All values below are estimates from a machine-learned model of what the named method would give, not calculations or measurements. Some random noise has been added.

When an interstitial carbon atom bound to the B2V cluster in diamond-cubic Ge (Fd-3m) is treated with estimated HSE, the trap binding energy (last interstitial only, all species neutral, positive if trapped) is about 4.74 eV.
Note on a vacancy decorated with four Se on adjacent substitutional sites in diamond cubic silicon (#227) after capturing an extra aluminum atom between lattice sites: capture energy (drop in energy on adding one neutral interstitial to the neutral cluster) with estimated HSE is about 0.57 eV.
The estimated HSE functional places the Eb (neutral defects, positive if bound) for Sn on Si's site next to interstitial F in zinc-blende SiGe (F-43m, an ordered alloy) at 0.6 eV.
Turning to the O_Ge–Sc_Ge pair in zinc-blende Si0.5Ge0.5 (alloy in an ordered configuration), the estimated HSE binding energy (positive if they attract) (between neutral defects) amounts to about 3.27 eV.
Turning to the hydrogen interstitial held at a dopant-vacancy complex of composition B2V in Ge (remark: all defects neutral), the estimated HSE interstitial-to-cluster binding energy amounts to 3.1 eV.
Result for the GaSV complex in diamond-cubic Ge (Fd3̄m), estimated HSE level, total binding energy (energy released on assembling the neutral cluster from isolated neutral defects): 2.9 eV.
System: a complex of Ge-site Ru and a Cr interstitial in zinc-blende SiGe (an ordered alloy); functional: estimated HSE; binding energy (> 0 is attractive) for neutral defects: 1.64 eV.
The table lists the estimated HSE binding energy for neutral pair from neutral constituents (energy released on pairing) for a substitutional Re atom next to a substitutional Sn atom (ReSi–SnSi) in Si (silicon) as -0.2 eV.
The predicted binding energy E_b for neutral pair from neutral constituents (positive = bound) for the Ba-Cr pair (Ba(Ge)–Cr(i)) in zinc-blende Si0.5Ge0.5 (#216, ordered alloy phase), using estimated HSE, is 2.5 eV.
What does estimated HSE give for the binding energy (positive if they attract) (between neutral defects) of the B_Ge–Pd_i center in zinc-blende SiGe (ordered arrangement of the alloy atoms)? 0.76 eV.
The predicted binding energy Eb for neutral defects (positive if bound) for the Zrᵢ-Znᵢ associate in zincblende SiGe (chemically ordered alloy), using estimated HSE, is 1.1 eV.
Entry for a vacancy of Si next to Re on Si's site in diamond cubic Si (Fd-3m): estimated HSE E_bind (positive if bound) for neutral defects = about 2.5 eV.
